Properties predicted by machine learning for materials that may not exist (not first-principles results).

monolayer HfSe2 on Cu(100) by ML-r2SCAN+rVV10 with HSE06 band edges (remark: this method failed a lab check) => n-type barrier height 0.20 eV
ML phosphorene/zirconium silicon sulfide by ML-r2SCAN+rVV10 with HSE06 band edges (remark: this method failed a lab check) => n-type barrier height 0.85 eV
ML hafnium diselenide/chromium(110) by ML-r2SCAN+rVV10 with HSE06 band edges (remark: this method failed a lab check) => n-type barrier height 0.30 eV
monolayer Bi2Te3 on In(001) by ML-r2SCAN+rVV10 with HSE06 band edges (remark: this method failed a lab check) => n-type barrier height -0.75 eV
ML molybdenum ditelluride/zinc(10-10) by ML-r2SCAN+rVV10 with HSE06 band edges (remark: this method failed a lab check) => n-type barrier height 0.61 eV
ML platinum disulfide/zinc(10-10) by ML-r2SCAN+rVV10 with HSE06 band edges (remark: this method failed a lab check) => n-type barrier height 0.78 eV
ML palladium disulfide/nickel disilicide (110) by ML-r2SCAN+rVV10 with HSE06 band edges (remark: this method failed a lab check) => n-type barrier height 0.68 eV
ML α-In2Se3 (tetrahedral indium down)/molybdenum disilicide (110) by ML-r2SCAN+rVV10 with HSE06 band edges (remark: this method failed a lab check) => n-type barrier height 0.15 eV